At the ML-r2SCAN shifted to the HSE06 gap level, trigonal Ag2Y2TiS6 (P-31m) shows an α_dir(589 nm) of 12.6 per μm.
According to ML-r2SCAN+U shifted to the HSE06 gap, monoclinic ordered MnSn0.5Si0.5O3 (Pm) has an α_dir(589 nm) of 0.0 per μm.
According to ML-r2SCAN+U shifted to the HSE06 gap, monoclinic Tl2ScCrO4 (P2/m) has an α_dir(589 nm) of 1.2 per μm.
According to ML-r2SCAN shifted to the HSE06 gap+SOC, monoclinic Pb2SiSe4 (P21/c) has an α_dir(589 nm) of 3.9 per μm.
At the ML-r2SCAN+rVV10 shifted to the HSE06 gap level, orthorhombic Sr2CuH5 (Ama2) shows an α_dir(589 nm) of 0.0 per μm.
According to ML-r2SCAN+rVV10 shifted to the HSE06 gap, triclinic GeSi2Te5 (P-1) has an α_dir(589 nm) of 14.7 per μm.
According to ML-r2SCAN+rVV10 shifted to the HSE06 gap, tetragonal SrMgZn2Se4 (I-42d) has an α_dir(589 nm) of 0.0 per μm.
According to ML-r2SCAN shifted to the HSE06 gap, Ca3(SeO4)(GeO3)2 (Ibca) has an α_dir(589 nm) of 0.0 per μm.
At the ML-r2SCAN shifted to the HSE06 gap level, trigonal YNbF6 (P312) shows an α_dir(589 nm) of 0.0 per μm.
According to ML-r2SCAN+rVV10 shifted to the HSE06 gap, orthorhombic ordered CdSe0.75S0.25 (Pmn21) has an α_dir(589 nm) of 3.6 per μm.
According to ML-r2SCAN+rVV10 shifted to the HSE06 gap, monoclinic MgH6C9NO2 (C2/m) has an α_dir(589 nm) of 0.0 per μm.
At the ML-r2SCAN shifted to the HSE06 gap level, triclinic Ni3Ta7O20 (P-1) shows an α_dir(589 nm) of 1.4 per μm.
According to ML-r2SCAN shifted to the HSE06 gap+SOC, defect chalcopyrite ZnAl2Te4 has an α_dir(589 nm) of 0.0 per μm.
At the ML-r2SCAN+rVV10 shifted to the HSE06 gap level, orthorhombic CsAgSe4 (P212121) shows an α_dir(589 nm) of 2.4 per μm.
At the ML-r2SCAN+rVV10 shifted to the HSE06 gap level, monoclinic NaPrSiSe4 (P21) shows an α_dir(589 nm) of 0.0 per μm.
At the ML-r2SCAN+rVV10 shifted to the HSE06 gap level, monoclinic Cs5TlCl6 (C2/m) shows an α_dir(589 nm) of 0.0 per μm.
At the ML-r2SCAN shifted to the HSE06 gap level, monoclinic RbPa(BSe3)2 (C2/c) shows an α_dir(589 nm) of 0.1 per μm.
At the ML-r2SCAN+rVV10 shifted to the HSE06 gap level, Tl4As2O7 (P-3m1) shows an α_dir(589 nm) of 0.0 per μm.
According to ML-r2SCAN+U+rVV10 shifted to the HSE06 gap, monoclinic CsIrH2F8 (P2) has an α_dir(589 nm) of 0.0 per μm.
At the ML-r2SCAN+rVV10 shifted to the HSE06 gap level, monoclinic In2ZrBr4Cl2 (C2/m) shows an α_dir(589 nm) of 0.0 per μm.
According to ML-r2SCAN+U+rVV10 shifted to the HSE06 gap, monoclinic GeF5 (C2/c) has an α_dir(589 nm) of 0.0 per μm.
According to ML-r2SCAN+rVV10 shifted to the HSE06 gap, Ba5Al2Se8 (C2) has an α_dir(589 nm) of 0.0 per μm.
According to ML-r2SCAN+U+rVV10 shifted to the HSE06 gap, orthorhombic Ge3F7MnNO7 (P212121) has an α_dir(589 nm) of 0.0 per μm.
According to ML-r2SCAN+rVV10 shifted to the HSE06 gap, Cs2CeGd3I7Br2Cl6 (I4/mmm) has an α_dir(589 nm) of 4.4 per μm.